A fitted model's guesses for possibly hypothetical materials.

- SrMg6Sn6 in Immm: ML-DFT-r2SCAN D(E_F) with spin-orbit interaction 0.37 per eV per atom
- Cu1 Nb5 Sn3 in P6_3/mcm: ML-DFT-r2SCAN D(E_F) with spin-orbit interaction 0.49 per eV per atom
- Ag2 Ba1 Ir1 Sr1 in P4/mmm: ML-DFT-r2SCAN D(E_F) with spin-orbit interaction 0.51 per eV per atom
- Au2 Co4 Ir1 Ru1 in Fmmm: ML-DFT-r2SCAN D(E_F) with spin-orbit interaction 0.63 per eV per atom